ML estimates for real and hypothetical materials (not calculations).

Within an ML model of an optimally tuned hybrid with spin-orbit coupling, RbPrNb<sub>2</sub>O<sub>7</sub> (Imma, #74) (remark: 4f levels left out) is found to have a predicted band gap of 4.15 eV.
PbSrVF<sub>6</sub> (P-31c, #163) was studied in ML-HSE06, where its predicted band gap equals 3.10 eV.
Within ML-HSE06, Y<sub>2</sub>ScIn<sub>3</sub>S<sub>6</sub> (C2/c, #15) is found to have a predicted band gap of 1.31 eV.
Within ML-HSE06, Sc<sub>2</sub>AlZn<sub>4</sub>InO<sub>12</sub> (R3, #146) is found to have a predicted band gap of 2.49 eV.